potassium tetrathiovanadate(V) (K3VS4) (#114) was studied in ML-r²SCAN shifted to the HSE06 gap, where its predicted absorption threshold measured from the band-gap energy equals 0.10 eV.
1144-type As4CaFe4K was studied in ML-DFT (r2SCAN), where its ferromagnetic stabilization energy relative to the lowest competing magnetic order equals -149 meV per magnetic atom.